- Ba4PtGa3 in #25: ML-DFT (r2SCAN) predicted band gap 0.00 eV
- AcMgInSe5 in #113: ML-r2SCAN+rVV10 electron effective mass 0.40 electron masses
- Im-3m W(110) on Pnma Li3PO4(100): ML-r2SCAN+rVV10 with HSE06 band edges (remark: this method failed a lab check) electron barrier 3.47 eV
- a-Fe-P-B-Hf (12 at.% P, 11 at.% B and 6 at.% Hf, balance Fe): ML-DFT (r2SCAN) (remark: a learned potential made the glass) formation energy -0.10 eV/atom
- CaHf2ZrTi3N5 in #119: ML-DFT (r2SCAN) formation energy -1.62 eV per atom
- melt-quenched amorphous Se-Si-Ge-Sb (31 at.% Si, 16 at.% Ge and 5 at.% Sb, balance Se): ML-DFT (r2SCAN) (remark: a learned potential made the glass) static dielectric constant 10.7
- double-layer TaCoTe4: ML-r2SCAN+rVV10 (remark: this method failed a lab check) work of separation 0.357 J/m²
- Na2Bi3 in #164: ML-DFT (r2SCAN) predicted band gap 0.00 eV
- melt-quenched amorphous SiLaON (25.1 at.% Si, 12.9 at.% La, 47.1 at.% O and 14.9 at.% N): an ML model of a learned potential density 4.09 g/cm³
- Cs3K2Rb4Sb3Se12 in P-1, (-121) surface: ML-r2SCAN+rVV10 surface energy 0.27 J/m²
- Na6MnO4 in Pnma: ML-r2SCAN+U+rVV10 bulk modulus 58 GPa
- melt-quenched amorphous Se-Si-Ge (23 at.% Si and 13 at.% Ge, balance Se): ML-r2SCAN+D3 (remark: a learned potential made the glass) predicted gap without tail states 2.05 eV
- Ca2AlVN4 in #82: ML-r2SCAN+rVV10 predicted band gap 2.65 eV
- ReMo(SSe4)2 in #147: ML-r2SCAN+U predicted band gap 0.45 eV
- Li4Sn3Sb(PO4)4 in P1: ML-r2SCAN+U predicted band gap 1.26 eV
- In5SnSb3Te in #1, interstitial Cu atom (Cu_{i}): an ML model of the study of a defect (r2SCAN+rVV10, against HSE06's band edges) (remark: further charges may be stable) defect's formation energy in mid-gap, under the growth that favours it 0.95 eV